Estimates for ideal, clean interfaces

cubic Cu3NbSe4(110)/orthorhombic PrScO3(001) was studied in ML-r²SCAN+rVV10, where its work of interfacial separation equals 1.07 J/m^2.
trigonal Ti3O(0001)/orthorhombic SrCaSi(100) was studied in ML-r²SCAN+rVV10 (remark: this method failed a lab check: work of separation), where its work of interfacial separation equals 1.16 J/m^2.
Within ML-r²SCAN+rVV10, Sr(111) on V-ended SrVO3(001) (cubic perovskite structure) (remark: this method has passed no lab check, and failed one on pairs that react) is found to have a work of separation (WoS) of 2.26 J/m^2.
Within ML-r²SCAN+rVV10, Fm-3m Ac(111) on Cmc21 MoP2(111) is found to have a work of interfacial separation of 2.71 J/m^2.
Within ML-r²SCAN+rVV10, Pm-3m VTc(100) on Cmcm BaPd(010) is found to have a work of interfacial separation of 1.8 J/m^2.
tetragonal PrOI(001)/rhombohedral B6P(10-11) was studied in ML-r²SCAN+rVV10, where its work of interfacial separation equals 0.28 J/m^2.
Within ML-r²SCAN+rVV10, hexagonal Hf(10-11)/hexagonal V2GaC(0001) is found to have a work of interfacial separation of 4.41 J/m^2.
Within ML-r²SCAN+rVV10, cubic LuPd(110)/hexagonal ZnO(10-10) (remark: this method failed a lab check: work of separation) is found to have a work of interfacial separation of 2.21 J/m^2.
Within ML-r²SCAN+rVV10, the interface between Na(110) and Li2O(111) (remark: this method failed a lab check: a work of adhesion's change between two substrates) is found to have a work of separation (WoS) of 0.24 J/m^2.
Within ML-r²SCAN+rVV10, cubic ErMg(111)/monoclinic NbSb2(10-1) is found to have a work of interfacial separation of 2.45 J/m^2.
Within ML-r²SCAN+rVV10, orthorhombic HfSi2(010)/orthorhombic GeAsSe(001) (remark: this method failed a lab check: work of separation) is found to have a work of interfacial separation of 2.05 J/m^2.
Within ML-r²SCAN+rVV10, F-43m DyNiSb(110) on P21/m HfS3(001) is found to have a work of interfacial separation of 1.28 J/m^2.
Within ML-r²SCAN+rVV10, cubic ScAs(100)/cubic LuPd(110) is found to have a work of interfacial separation of 1.69 J/m^2.
P63/mmc NbSe2(0001) on Ima2 Sr2In2O5(100) was studied in ML-r²SCAN+rVV10 (remark: this method failed a lab check: work of separation), where its work of interfacial separation equals 0.79 J/m^2.
Within ML-r²SCAN+rVV10, rhombohedral NiS(11-20)/cubic LaNi2(110) is found to have a work of interfacial separation of 3.22 J/m^2.
orthorhombic CrB(111)/orthorhombic Cs2Se3(010) was studied in ML-r²SCAN+rVV10 (remark: this method failed a lab check: work of separation), where its work of interfacial separation equals 1.04 J/m^2.
trigonal HfTe2(0001)/cubic KH(110) was studied in ML-r²SCAN+rVV10 (remark: this method failed a lab check: work of separation), where its work of interfacial separation equals 0.3 J/m^2.
Within ML-r²SCAN+rVV10, hexagonal TiSe(10-10)/rhombohedral Y6WO12(01-12) (remark: this method failed a lab check: work of separation) is found to have a work of interfacial separation of 1.34 J/m^2.
Pm-3m Pd3Sn(110) on P4/nmm PrOI(001) was studied in ML-r²SCAN+rVV10 (remark: this method failed a lab check: work of separation), where its work of interfacial separation equals 0.62 J/m^2.
cubic Ag(110)/hexagonal Ta3AlC2(0001) was studied in ML-r²SCAN+rVV10, where its work of interfacial separation equals 2.98 J/m^2.
Within ML-r²SCAN+rVV10, cubic V(110)/orthorhombic PdP2O6(210) (remark: this method failed a lab check: work of separation) is found to have a work of interfacial separation of 3.35 J/m^2.
Within ML-r²SCAN+rVV10, tetragonal KAlF4(102)/orthorhombic ZrO2(210) is found to have a work of interfacial separation of 0.96 J/m^2.
I-42d AgGaS2(101) on I4/mmm Bi2O2Te(103) was studied in ML-r²SCAN+rVV10, where its work of interfacial separation equals 0.64 J/m^2.
Fm-3m TiN(100) on P63/mmc CrSb(10-10) was studied in ML-r²SCAN+rVV10, where its work of interfacial separation equals 0.66 J/m^2.